Q: What does an ML model of the study of adsorption in HSE06 (starting from r²SCAN's structures) give for the (102) facet of CuSn4Rh3 (space group Amm2)?
A: The HSE06-calculated hydrogen adsorption energy ΔE_H is -0.40 eV.

Q: What does ML-RPBE give for the (104) facet of TaNb14Ru (space group P4/mmm)?
A: The energy of adsorption of OH (GGA-RPBE) is -1.57 eV.

Task: estimate the ML-RPBE result for the (010) facet of PdVTe4 (space group Cm).
Answer: energy of oxygen adsorption with the revised Perdew–Burke–Ernzerhof (RPBE) functional 0.92 eV

Q: What does ML-BEEF-vdW, on RPBE's structures give for the (051) facet of ThAsBi (space group Immm)?
A: The CO adsorption energy (BEEF-vdW) is -0.78 eV.

Task: estimate the ML-RPBE result for the (110) surface of YN (space group F-43m).
Answer: energy of nitrogen adsorption with the revised Perdew–Burke–Ernzerhof (RPBE) functional 0.71 eV

Q: What does an ML model of the study of adsorption in HSE06+D4 (starting from r²SCAN's structures) give for the (11-21) facet of LaRhBi (space group P-62m)?
A: The HSE06-D4 adsorption energy of H2O is -0.84 eV.

Q: What does ML-RPBE give for the (112) facet of TiCr2O4 (space group Immm)?
A: The energy of hydrogen adsorption with the revised Perdew–Burke–Ernzerhof (RPBE) functional is -0.21 eV.

Task: estimate the ML model of the study of adsorption in HSE06 (starting from r²SCAN's structures) result for the (112) facet of PdRh3 (space group I4/mmm).
Answer: HSE06-calculated hydrogen adsorption energy ΔE_H -0.72 eV

Task: estimate the ML model of the study of adsorption in HSE06+D4 (starting from r²SCAN's structures) result for the (100) facet of W3Ge (space group Pm-3n).
Answer: F adsorption energy (HSE06+D4) -1.66 eV

Q: What does ML-r2SCAN give for the (210) facet of BeAl2Sn2N4 (space group P2_1/m)?
A: The r2SCAN-calculated hydrogen adsorption energy ΔE_H is -0.61 eV.

Task: estimate the ML model of the study of adsorption in HSE06+D4 (starting from r²SCAN's structures) result for the (10-1) facet of La2NiGe (space group P2_1/m).
Answer: O adsorption energy (HSE06+D4) -2.28 eV

Q: What does an ML model of the study of adsorption in HSE06+D4 (starting from r²SCAN's structures) give for the (100) surface of HfTi4N6 (space group Cmcm)?
A: The HSE06-D4 adsorption energy of CO is -1.51 eV.

Q: What does an ML model of the study of adsorption in HSE06+D4 (starting from r²SCAN's structures) give for the (13-1) facet of Bi10Sr11Sb2S23 (space group Pm)?
A: The HSE06-D4 adsorption energy of OH is -0.17 eV.

Q: What does ML-r2SCAN give for the (11-20) facet of TiGa3Si2 (space group P6/mmm)?
A: The r2SCAN-calculated oxygen adsorption energy ΔE_O is -1.24 eV.

Q: What does ML-RPBE give for the (010) facet of CuRh3 (space group Imm2)?
A: The energy of sulfur adsorption with the revised Perdew–Burke–Ernzerhof (RPBE) functional is -1.96 eV.

Task: estimate the ML-RPBE result for the (101) facet of HoCo2Ge (space group Pnma).
Answer: energy of adsorption of CO (GGA-RPBE) -2.12 eV

Task: estimate the ML model of the study of adsorption in HSE06 (starting from r²SCAN's structures) result for the (100) facet of Sr2Ta2O7 (space group Cmcm).
Answer: HSE06-calculated hydrogen adsorption energy ΔE_H 0.36 eV

Task: estimate the ML-r2SCAN result for the (10-11) facet of P9Ni2Si26 (space group P-3m1).
Answer: r2SCAN-calculated fluorine adsorption energy ΔE_F -1.69 eV

Q: What does an ML model of the study of adsorption in HSE06+D4 (starting from r²SCAN's structures) give for the (110) facet of FeNi12Pt3 (space group P4/mmm)?
A: The H adsorption energy (HSE06+D4) is -0.80 eV.

Q: What does an ML model of the study of adsorption in HSE06 (starting from r²SCAN's structures) give for the (01-18) facet of Sc2ZrN2 (space group R-3m)?
A: The HSE06-calculated nitrogen adsorption energy ΔE_N is -2.91 eV.

Task: estimate the ML model of the study of adsorption in HSE06 (starting from r²SCAN+rVV10's structures) result for the (11-22) facet of CsTbS2 (space group P6_3/mmc).
Answer: HSE06-calculated hydrogen adsorption energy ΔE_H 1.03 eV

Q: What does an ML model of the study of adsorption in HSE06 (starting from r²SCAN+rVV10's structures) give for the (100) facet of Y2SnSe5 (space group Pbam)?
A: The energy of adsorption of CO from the Heyd–Scuseria–Ernzerhof (HSE06) functional is -0.43 eV.

Task: estimate the ML model of the study of adsorption in HSE06+D4 (starting from r²SCAN+rVV10's structures) result for the (010) facet of AgMg3Pd(PO4)3 (space group Imma).
Answer: HSE06-D4 adsorption energy of CO -0.53 eV

Q: What does ML-BEEF-vdW, on RPBE's structures give for the (100) facet of TlSrNb2O6 (space group Cmmm)?
A: The CO adsorption energy (BEEF-vdW) is -0.71 eV.